Surrogate-model predictions for possibly hypothetical materials:

CaPtF₆(011̄2)/Se(101̄0) stack by ML-r²SCAN+rVV10 (remark: this method failed a lab check) -> work of separation 0.22 J/m²
Cu₃Sn(021)/NaHoS₂(101̄4) stack by ML-r²SCAN+rVV10 (remark: this method failed a lab check) -> work of separation 0.70 J/m²
P-62m SrP(10-10) on Fm-3m TbN(100) by ML-r²SCAN+rVV10 (remark: this method failed a lab check) -> work of separation 1.01 J/m²
FeAl₃Si₂(001)/Ge(100) stack by ML-r²SCAN+rVV10 (remark: this method failed a lab check) -> work of separation 2.26 J/m²
Sb₂S₃(100)/Ru₅Si₃(010) stack by ML-r²SCAN+rVV10 (remark: this method failed a lab check) -> work of separation 1.85 J/m²
I41md NbP(001) on P-4m2 InGaAs2(100) [zincblende (110)] by ML-r²SCAN+rVV10 (remark: this method failed a lab check) -> work of separation 2.73 J/m²
Fm-3m YN(100) on I4/mmm Y2BiO2(101) by ML-r²SCAN+rVV10 (remark: this method failed a lab check) -> work of separation 1.07 J/m²
RbIO₃(112̄0)/Pt₆Si₅(001) stack by ML-r²SCAN+rVV10 (remark: this method failed a lab check) -> work of separation 1.50 J/m²
ε-GaSe(0001)/Sb₂TeSe₂(0001) stack by ML-r²SCAN+rVV10 (remark: this method failed a lab check) -> work of separation 0.24 J/m²
cubic NbN(100)/Bi₂Sn₂O₇(110) stack by ML-r²SCAN+rVV10 (remark: this method failed a lab check) -> work of separation 1.53 J/m²
NdScO₃(001)/trigonal SiO₂(011̄1) stack by ML-r²SCAN+rVV10 (remark: this method failed a lab check) -> work of separation 2.36 J/m²
Hf₂S(0001)/P(010) stack by ML-r²SCAN+rVV10 (remark: this method failed a lab check) -> work of separation 3.00 J/m²
P-3m1 MgBe2N2(0001) on R-3m RbLuSe2(0001) by ML-r²SCAN+rVV10 (remark: this method failed a lab check) -> work of separation 0.14 J/m²
Ti₅Si₃(0001)/SiO₂(001) (I4̄2d) stack by ML-r²SCAN+rVV10 (remark: this method failed a lab check) -> work of separation 2.70 J/m²
Zn₂SnO₄(100) [spinel (110)]/AlGaAs₂(100) [zincblende (110)] stack by ML-r²SCAN+rVV10 (remark: this method failed a lab check) -> work of separation 1.78 J/m²
P4/mbm Mo3B2(201) on P42/nmc ZrO2(100) by ML-r²SCAN+rVV10 (remark: this method failed a lab check) -> work of separation 1.84 J/m²
CsBr(110)/rhombohedral Al₂O₃(0001) stack, coincidence cell 2 by ML-r²SCAN+rVV10 (remark: this method failed a lab check) -> work of separation 0.80 J/m²
NiSi₂(111)/Ag₃Sn(100) stack by ML-r²SCAN+rVV10 (remark: this method failed a lab check) -> work of separation 1.62 J/m²
Fm-3m Co(111) on F-43m SiC(111)B by ML-r²SCAN+rVV10 (remark: this method failed a lab check) -> work of separation 3.95 J/m²
Au(111)/SnSe₂(0001) stack by ML-r²SCAN+rVV10 (remark: this method failed a lab check) -> work of separation 0.77 J/m²
CuGaS₂(101)/CoSi₂(111) stack by ML-r²SCAN+rVV10 (remark: this method failed a lab check) -> work of separation 1.32 J/m²
Pnma Ni2Si(001) on Pmc21 ScAlN2(010) [wurtzite (10-10)] by ML-r²SCAN+rVV10 (remark: this method failed a lab check) -> work of separation 2.76 J/m²
Pt(100)/NbP(001) stack, coincidence cell 2 by ML-r²SCAN+rVV10 (remark: this method failed a lab check) -> work of separation 5.71 J/m²
KLaTe₂(101̄4)/CuAlS₂(110) stack by ML-r²SCAN+rVV10 (remark: this method failed a lab check) -> work of separation 0.48 J/m²
PdSi(101)/MgH₂(100) stack by ML-r²SCAN+rVV10 (remark: this method failed a lab check) -> work of separation 1.17 J/m²
Fd-3m La2Sn2O7(100) on R-3c Cr2O3(10-11), fit 2 by ML-r²SCAN+rVV10 (remark: this method failed a lab check) -> work of separation 2.21 J/m²
Ti(0001)/Li₃P(101̄0) stack by ML-r²SCAN+rVV10 (remark: this method failed a lab check) -> work of separation 1.55 J/m²
Ru(101̄0)/KErS₂(101̄4) stack, coincidence cell 2 by ML-r²SCAN+rVV10 (remark: this method failed a lab check) -> work of separation 1.69 J/m²
I4/mcm Pt3Ge(101) on Cmcm YGe(010) by ML-r²SCAN+rVV10 (remark: this method failed a lab check) -> work of separation 3.35 J/m²
C2/m Al2O3(100) on Pm-3m TlCl(110), fit 2 by ML-r²SCAN+rVV10 (remark: this method failed a lab check) -> work of separation 0.40 J/m²
NbSb₂(001)/Pt₃Ge(101) stack by ML-r²SCAN+rVV10 (remark: this method failed a lab check) -> work of separation 3.35 J/m²
Ru₄Si₃(001)/Cu₂O(110) stack by ML-r²SCAN+rVV10 (remark: this method failed a lab check) -> work of separation 2.55 J/m²